At the ML-r2SCAN level, tetragonal Sr2Pt4Sn3Si in P-4m2, no. 115 shows a volume-normalized absorption cross section of a small nanosphere in water (400–700 nm) of 31.3 μm²/μm³.
According to ML-r2SCAN, monoclinic Al2Au3Cu2 in C2/m, no. 12 has a volume-normalized absorption cross section of a small nanosphere in water (400–700 nm) of 17.2 μm²/μm³.
At the ML-r2SCAN level, cubic MgTiAgSc in F-43m, no. 216 shows a volume-normalized absorption cross section of a small nanosphere in water (400–700 nm) of 22.0 μm²/μm³.
At the ML-r2SCAN level, monoclinic Mg2FeZn6 in C2/m, no. 12 shows a volume-normalized absorption cross section of a small nanosphere in water (400–700 nm) of 9.6 μm²/μm³.